orthorhombic SrScZr<sub>2</sub>N<sub>4</sub> (Imma, #74) / ML-r²SCAN / lowest bare plasma energy over all polarisations 3.95 eV
orthorhombic Mg<sub>2</sub>Rh<sub>3</sub>P<sub>3</sub> (Immm, #71) / ML-r²SCAN / lowest bare plasma energy over all polarisations 2.50 eV
monoclinic Nb<sub>3</sub>SeS<sub>3</sub> (P2<sub>1</sub>/m, #11) / ML-r²SCAN / lowest bare plasma energy over all polarisations 0.97 eV
trigonal AgSrAu<sub>2</sub>Ga<sub>2</sub> (P-3m1, #164) / ML-r²SCAN / lowest bare plasma energy over all polarisations 2.89 eV
LiCo2Si (Fm-3m) / ML-r²SCAN / lowest bare plasma energy over all polarisations 5.13 eV
monoclinic Mn<sub>4</sub>IrGe (C2/c, #15) / ML-r²SCAN / lowest bare plasma energy over all polarisations 1.83 eV
tetragonal NiCu<sub>2</sub>Co (P4mm, #99) / ML-r²SCAN / lowest bare plasma energy over all polarisations 6.28 eV
trigonal Zr<sub>5</sub>Pb<sub>2</sub>B<sub>8</sub> (P-3m1, #164) / ML-r²SCAN / lowest bare plasma energy over all polarisations 2.14 eV
SrFeGe2 (C2/m) / ML-r²SCAN / lowest bare plasma energy over all polarisations 1.79 eV
monoclinic TaAl<sub>10</sub> (C2/m, #12) / ML-r²SCAN / lowest bare plasma energy over all polarisations 4.06 eV
tetragonal BaMg<sub>9</sub>Rh<sub>2</sub> (I4<sub>1</sub>/amd, #141) / ML-r²SCAN / lowest bare plasma energy over all polarisations 2.71 eV
Sr2Si4Ga3Sn (P-4m2) / ML-r²SCAN / lowest bare plasma energy over all polarisations 1.69 eV
Rh4MoC4 (I4/m) / ML-r²SCAN / lowest bare plasma energy over all polarisations 3.33 eV
hexagonal Ba<sub>2</sub>CuCo<sub>3</sub>Sb<sub>4</sub> (P-62m, #189) / ML-r2SCAN+rVV10 / lowest bare plasma energy over all polarisations 1.57 eV
Sn15Ge6Sb5Ir4Pd2 (P-3) / ML-r²SCAN / lowest bare plasma energy over all polarisations 1.51 eV
monoclinic Mg<sub>8</sub>Sc<sub>8</sub>FeRuPt<sub>4</sub> (Pm, #6) / ML-r²SCAN / lowest bare plasma energy over all polarisations 1.98 eV
Mg8Tl4CdSe3 (R-3m) / ML-r²SCAN / lowest bare plasma energy over all polarisations 2.15 eV
Mg3Al4Ta2 (C2/m) / ML-r²SCAN / lowest bare plasma energy over all polarisations 2.70 eV
tetragonal Ni<sub>3</sub>RhV<sub>4</sub> (P4/mmm, #123) / ML-r²SCAN / lowest bare plasma energy over all polarisations 3.90 eV
orthorhombic CaMg<sub>8</sub>IrPd (Immm, #71) / ML-r²SCAN / lowest bare plasma energy over all polarisations 3.99 eV
orthorhombic Sr<sub>3</sub>Ca<sub>10</sub>Y<sub>5</sub>Co<sub>2</sub>Cu<sub>4</sub> (Immm, #71) / ML-r²SCAN / lowest bare plasma energy over all polarisations 1.58 eV
hexagonal ScMn<sub>2</sub> (P6<sub>3</sub>/mmc, #194) / ML-r²SCAN / lowest bare plasma energy over all polarisations 1.39 eV
orthorhombic MgZr<sub>2</sub>TiNb<sub>2</sub>Si<sub>6</sub> (Amm2, #38) / ML-r²SCAN / lowest bare plasma energy over all polarisations 2.21 eV
Y6Mg12Al2Zn5In3 (Pmmm) / ML-r²SCAN / lowest bare plasma energy over all polarisations 2.60 eV